Approximate values from a learned model.

Task: estimate the ML-HSE06 result for triclinic Ba2MoO6Zn [P-1].
Answer: predicted band gap 3.61 eV

Task: estimate the ML-RPBE result for the (105) surface of Au4Ga3 [I4/mmm].
Answer: carbon adsorption energy calculated with the RPBE functional 4.00 eV

Task: estimate the ML-r²SCAN result for the (111) surface of Ag4CuSn7W4 [Immm].
Answer: specific surface energy 0.96 J/m²

Q: What does an ML model of a dielectric-dependent hybrid + spin-orbit coupling give for the YAlO3/Ba0.5Sr0.5ZrO3 heterojunction, coherently strained to (001)-oriented Ba0.5Sr0.5TiO3 (remark: this method failed a lab check)?
A: The valence band step from Ba0.5Sr0.5ZrO3 to YAlO3 is 0.27 eV.

Task: estimate the ML model of a learned potential result for (Sc2O3)0.282(Y2O3)0.234(SiO2)0.387(Al2O3)0.097 glass.
Answer: mass per unit volume 3.85 g cm⁻³

Q: What does ML-r²SCAN give for orthorhombic AsEuPd [Pmn21]?
A: The ω_p is 2.15 eV.

Task: estimate the ML-r2SCAN+rVV10 with HSE06 band edges result for TiAl(101) on NaTaO3(120) (orthorhombic perovskite structure).
Answer: electron Schottky barrier -0.10 eV

Q: What does ML-r²SCAN give for hexagonal GdMnPd [P63/mmc]?
A: The G-modulus is 29.4 GPa.

Q: What does ML-HSE06 give for a Ge-on-Se antisite defect in tetragonal Ag2CdGeSe4 [I-4] (remark: further charges may be stable)?
A: The E(+1/0) - E_VBM is 0.35 eV.

Task: estimate the ML-r²SCAN result for InCo3O6 [R-3].
Answer: formation enthalpy -1.35 eV atom⁻¹

Task: estimate the ML-r²SCAN result for orthorhombic CoGe3 [Cmcm].
Answer: ω_p 4.16 eV

Task: estimate the ML-r2SCAN+rVV10 result for the V-terminated VB2(0001)/Os(0001) interface (remark: this method failed a lab check).
Answer: work of separation 6.31 J/m²

Q: What does ML-r2SCAN+rVV10 give for a Zr(0001) contact to MoSSe monolayer (S side down)?
A: The unrelaxed separation energy per unit area is 3.19 J/m².

Task: estimate the ML-r2SCAN with HSE06 band edges result for ZnO(000-1) with a ScAg overlayer (remark: this method failed a lab check).
Answer: electron Schottky barrier -0.10 eV

Task: estimate the ML-r²SCAN result for the (01-11) face of trigonal CoFe3Si4 [P31].
Answer: specific surface energy 2.24 J/m²

Q: What does ML-r²SCAN give for the (010) face of monoclinic Ba2HgN5NaZr2 [C2/c]?
A: The specific surface energy is 0.87 J/m².

Q: What does ML-r2SCAN+rVV10 with HSE06 band edges give for a ZrSiSe contact to GeSe monolayer (remark: this method failed a lab check)?
A: The electron Schottky barrier is 1.54 eV.

Q: What does ML-HSE06 give for Ga27Se73 glass (remark: a learned potential made the glass)?
A: The predicted bandgap energy with band tails omitted is 1.93 eV.

Q: What does ML-r²SCAN give for trigonal Ba33CaNb2O37Te2 [P31c] (remark: without LO-TO splitting)?
A: The highest-frequency Γ mode without LO–TO splitting is 580 cm^-1.

Q: What does ML-r2SCAN+rVV10 with HSE06 band edges give for Sb2Te(0001) on top of CuGaSe2(110) (remark: this method failed a lab check)?
A: The electron Schottky barrier is 0.64 eV.

Q: What does ML-r2SCAN+rVV10 give for amorphous Al74Ti17Hf9 oxide (remark: a learned potential made the glass)?
A: The density (d) is 4.09 g cm⁻³.

Q: What does ML-r2SCAN+rVV10 give for CoGa(110)/As2SO6(001) (remark: this method failed a lab check)?
A: The work of separation is 0.33 J/m².

Q: What does ML-HSE06 give for triclinic GaO6OsTi [P1]?
A: The predicted band gap is 1.99 eV.

Task: estimate the ML-r²SCAN result for a dilute S dopant in hexagonal Hf [P63/mmc].
Answer: dissolution energy from the elemental solute -0.46 eV